Values estimated by a neural network for real and hypothetical materials (not simulated directly).

ML-r2SCAN+rVV10 gives F9H11Sb3O2S in P21/c, monoclinic an estimated minimum direct band gap of 3.8 eV.
ML-r2SCAN+rVV10 gives Ccce AuSn4(001) on I-42d CuInSe2(110) a smallest cross-interface atomic separation of 2.6 angstrom.